Properties predicted by machine learning for known or invented materials (not calculations).

At the ML-r2SCAN with HSE06's shift level, amorphous Sr0.61Al0.39O0.64N0.37 (remark: a learned potential made the glass; this method failed a lab check) shows a predicted optical band gap (Tauc) of 3.0 eV. According to ML-r2SCAN with HSE06's shift, amorphous GeO2-SiO2-TeO2 (molar ratio 72:24:4) (remark: a learned potential made the glass; this method failed a lab check) has a predicted optical band gap (Tauc) of 5.1 eV. At the ML-r2SCAN with HSE06's shift level, amorphous Si93K7 oxide (remark: a learned potential made the glass; this method failed a lab check) shows a predicted optical band gap (Tauc) of 7.6 eV. At the ML-r2SCAN with HSE06's shift level, amorphous As62Te25Se13 (remark: a learned potential made the glass; this method failed a lab check) shows a predicted optical band gap (Tauc) of 0.8 eV. At the ML-r2SCAN with HSE06's shift level, amorphous S52Ge32Sb16 (remark: a learned potential made the glass; this method failed a lab check) shows a predicted optical band gap (Tauc) of 1.1 eV. According to ML-r2SCAN with HSE06's shift, amorphous TiO2-La2O3-Nb2O5 (molar ratio 64.9:17.6:17.6) (remark: a learned potential made the glass; this method failed a lab check) has a predicted optical band gap (Tauc) of 4.3 eV. At the ML-r2SCAN with HSE06's shift level, amorphous Ta2O5-La2O3-B2O3 (molar ratio 50:26:24) (remark: a learned potential made the glass; this method failed a lab check) shows a predicted optical band gap (Tauc) of 5.0 eV. At the ML-r2SCAN with HSE06's shift level, amorphous Si69Se23Ge8 (remark: a learned potential made the glass; this method failed a lab check) shows a predicted optical band gap (Tauc) of 1.3 eV. According to ML-r2SCAN with HSE06's shift, amorphous Si0.75La0.21Ca0.04O1.3N0.37 (remark: a learned potential made the glass; this method failed a lab check) has a predicted optical band gap (Tauc) of 5.3 eV. At the ML-r2SCAN with HSE06's shift level, amorphous Cr70K23Al7 oxynitride with 46% N (remark: a learned potential made the glass; this method failed a lab check) shows a predicted optical band gap (Tauc) of 3.0 eV. According to ML-r2SCAN with HSE06's shift, amorphous Ta2O5-BaO-HfO2 (molar ratio 56.2:29.7:14.1) (remark: a learned potential made the glass; this method failed a lab check) has a predicted optical band gap (Tauc) of 4.8 eV. According to ML-r2SCAN with HSE06's shift, amorphous TiO2-SiO2-HfO2 (molar ratio 40:37:23) (remark: a learned potential made the glass; this method failed a lab check) has a predicted optical band gap (Tauc) of 4.4 eV. At the ML-r2SCAN with HSE06's shift level, amorphous Si0.89Sr0.11O0.33N1.04 (remark: a learned potential made the glass; this method failed a lab check) shows a predicted optical band gap (Tauc) of 4.7 eV. At the ML-r2SCAN with HSE06's shift level, amorphous Zr55Si28Al13Hf4 oxide (remark: a learned potential made the glass; this method failed a lab check) shows a predicted optical band gap (Tauc) of 5.4 eV. According to ML-r2SCAN with HSE06's shift, amorphous B42La37Al15Li6 oxide (remark: a learned potential made the glass; this method failed a lab check) has a predicted optical band gap (Tauc) of 6.2 eV. According to ML-r2SCAN with HSE06's shift, amorphous HfO2/TiO2-doped SiO2 (7 mol% HfO2 and 6 mol% TiO2) (remark: a learned potential made the glass; this method failed a lab check) has a predicted optical band gap (Tauc) of 5.1 eV.